Estimates from a network trained on simulations for materials that may not exist (not simulated directly):

At the ML-r²SCAN+rVV10 level, C₇H₇ClN₂ (space group Cc) shows an E_form of -0.08 eV per atom.
According to ML-GGA-PBEsol, MgPdCu (space group I4/mmm) has an intrinsic resistivity at 300 K of 3.57 μΩ cm.
According to ML-r²SCAN with hybrid band edges, after melting in r²SCAN, amorphous Al2Hf2O7 on InGaAs2 (remark: this method failed a lab check) has a CBO (Al₂Hf₂O₇ relative to InGaAs₂) of 3.09 eV.
According to ML-r²SCAN+rVV10, amorphous Ga38Mo32Cu30 oxide (remark: a learned potential made the glass) has a formation energy per atom of -1.96 eV per atom.